Output of a DFT surrogate for materials that may not exist.

Within ML-r²SCAN+rVV10, La₄In₂SbN₂ (No. 46) is found to have a predicted band-gap energy of 0.00 eV.
Si on As's site in InAsS4 (I-4) was studied in ML-r²SCAN+rVV10 with HSE06 band edges (remark: further charges may be stable), where its (0/+1) CTL above the VBM equals 0.51 eV.
Within ML-DFT (r2SCAN), the crystalline Zr/a-ZrO₂ interface, with 2 O/nm² at the interface (remark: a learned potential made the glass) is found to have an unrelaxed interfacial separation energy per unit area of 4.31 J m⁻².
amorphous aluminum silicon titanium oxide (Si/(Al+Si+Ti) = 0.33, Ti/(Al+Si+Ti) = 0.06) was studied in ML-hybrid DFT (HSE06) (remark: a learned potential made the glass), where its predicted gap with tail states equals 4.61 eV.
intermetallic ZrCu₂Zn₃ (No. 194) was studied in ML-DFT (r2SCAN), where its predicted band-gap energy equals 0.00 eV.
Ca2AgAu3Ga4 (P-4m2) was studied in ML-DFT (r2SCAN), where its formation enthalpy equals -0.54 eV per atom.
Within ML-r²SCAN+rVV10, amorphous Sn50Zn30Ge20 oxide (remark: a learned potential made the glass) is found to have a mass per unit volume of 5.94 g/cm^3.
Ba₇Cu₄PdPt₄O₂₄ (No. 35) was studied in ML-r²SCAN+U, where its elastic shear modulus equals 48.9 GPa.
A (001) slab of platinum chromium titanium oxide Pt₂CrTiO₆ (No. 2) was studied in ML-DFT (r2SCAN), where its work function Φ equals 5.43 eV.
Within ML-r²SCAN+rVV10, NaCrP2Po6 (C2) is found to have a m_e* of 0.40 mₑ.
A nitrogen-for-oxygen substitution in sodium lanthanum tantalum oxide NaLaTa₂O₇ (No. 91) was studied in ML-r²SCAN with HSE06 band edges (remark: further charges may be stable), where its acceptor ionization energy (−1/0) equals 1.64 eV.
Within ML-HSE06 + SOC, the AlSb/InₓGa₁₋ₓP (x = 0.9375) heterojunction (substrate: InP(001)) (remark: this method failed a lab check) is found to have a conduction band offset E_c(In₀.₉₃₇₅Ga₀.₀₆₂₅P) − E_c(AlSb) of -0.57 eV.